Estimates, from a fitted model

For each compound: ML-estimated static dielectric constant; ML-estimated energy of formation [eV/at.]; ML-estimated volume per atom [Å³/atom]
iron thallium bromide FeTlBr6: 9.1 -0.63 32
KBP2O7: 5.3 -2.6 13.1
CaCdGe2S6: 11.3 -0.9 23
CuBr0.8Cl1.2 (C2/m, no. 12): 6.6 -0.64 23
B2.97Ca4LaO10Sb0.03: 11.3 -3.3 13.0
SrGeAs2: 18.6 -0.64 26
ZnTa4O11: 31.2 -2.9 11.7
Zn8P5ClO20: 8.1 -2.3 12.5
calcium gadolinium tantalum oxide Ca2GdTaO6: 27.4 -3.5 13.3
LiAgSO4: 8.2 -1.6 12.3
cadmium cobalt oxide Cd3Co2O6: 13.9 -1.3 11.4
Li3.12As0.08P0.92O4: 5.9 -2.7 9.8
magnesium scandium selenide Mg2Sc2Se5 (P-1, no. 2): 13.6 -1.7 24
neodymium scandium cobalt oxide NdSc3Co4O12: 18.2 -2.6 9.8
SbTiAlO6: 20.0 -2.7 10.3
erbium niobium titanium oxide ErNbTiO6: 25.5 -3.4 11.9
barium calcium titanium oxide Ba0.52Ca0.48TiO3: 592 -3.4 12.1
Sr3LaSb3O12: 14.8 -2.6 13.9
thulium tantalate (TmTaO4): 16.8 -3.6 12.0
MgZrTa2S8: 36.0 -1.3 21
vanadium hydride VH5: 7.8 0.07 7.5
Zn2PFO4: 8.6 -2.4 11.3
NiAg7P4ClO14: 9.4 -1.5 13.3
BaH6Br2O11: 6.8 -0.78 11.9